Estimates, from a fitted model

The ML-estimated band gap characteristic of Cs<sub>2</sub>Ge<sub>2</sub>Se<sub>5</sub> is 1.8 eV. The ML-estimated band gap characteristic of Cu<sub>2</sub>ZnGe<sub>0.57</sub>Si<sub>0.43</sub>Se<sub>4</sub> is 1.7 eV. The ML-estimated band gap characteristic of NdAgSn3S5 is 0.9 eV. The ML-estimated band gap characteristic of Sr<sub>2</sub>Ga<sub>2</sub>O<sub>5</sub> is 4.9 eV. The ML-estimated band gap characteristic of Al<sub>0.34</sub>Ga<sub>0.66</sub>P is 2.4 eV. The ML-estimated band gap characteristic of Ca<sub>2</sub>Cr<sub>0.97</sub>V<sub>0.03</sub>TaO<sub>6</sub> is 2.6 eV. The ML-estimated band gap characteristic of MnPTe3 (C2/m) is 1.4 eV. The ML-estimated band gap characteristic of GaS<sub>3</sub> (P2<sub>1</sub>/m) is 2.2 eV. The ML-estimated band gap characteristic of Sr<sub>3</sub>K<sub>2</sub>Si<sub>3</sub>O<sub>9</sub>F<sub>2</sub> is 6.9 eV. The ML-estimated band gap characteristic of Mo<sub>6</sub>OCl<sub>5</sub> is 1.1 eV. The ML-estimated band gap characteristic of Si<sub>0.9</sub>Ge<sub>0.1</sub>O<sub>2</sub> is 7.7 eV. The ML-estimated band gap characteristic of In0.24Ga0.76As (P63mc) is 1.2 eV.